Learned estimates of DFT results for real and hypothetical materials (not first-principles results)

ML-r²SCAN+rVV10 run on spinel MnGa2O4 finished: G-modulus = 69 GPa